Surrogate-model predictions for known or invented materials (not simulated directly)

[ML-PBEsol] tetragonal Li₁₀CoSn₅Ir₂ in P4̄m2, tetragonal: formation enthalpy = -0.31 eV/atom
[ML-r2SCAN] ZnHo2S4 in Fd-3m: effective mass (holes) = 0.90 m_0